Estimates for ideal, clean interfaces

Q: What does ML-predicted r²SCAN+rVV10 give for Hf₂Ge(101) (I4/mcm) on YMg(110) (Pm-3m)?
A: The work of interfacial separation is 2.35 J/m^2.

Task: estimate the ML-predicted r²SCAN+rVV10 result for Ba₃SiO₅(001) (I4/mcm) on CsCuO(100) (Cmcm).
Answer: work of interfacial separation 0.64 J/m^2

Q: What does ML-predicted r²SCAN+rVV10 give for FePt(101) (P4/mmm) on InSb(111)A (F-43m) (remark: this method failed a lab check: work of separation)?
A: The work of interfacial separation is 2.04 J/m^2.

Q: What does ML-predicted r²SCAN+rVV10 give for NiTe₂(0001) (P-3m1) on CuAl(001) (C2/m)?
A: The work of interfacial separation is 1.38 J/m^2.

Q: What does ML-predicted r²SCAN+rVV10 give for Fm-3m Na2O(111) on C2/m Lu2Si2O7(010)?
A: The work of interfacial separation is 1.49 J/m^2.

Q: What does ML-predicted r²SCAN+rVV10 give for WC(10-11) (P-6m2) on Zr₃O(10-11) (R-3c)?
A: The work of interfacial separation is 3.77 J/m^2.

Q: What does ML-predicted r²SCAN+rVV10 give for MoSi₂(001) (I4/mmm) on In(001) (I4/mmm)?
A: The work of interfacial separation is 1.65 J/m^2.

Task: estimate the ML-predicted r²SCAN+rVV10 result for the Cu(111)/Al₂O₃(100) (β-gallia structure) interface (remark: this method failed a lab check: a work of adhesion's change between two substrates).
Answer: work of separation (WoS) 0.54 J/m^2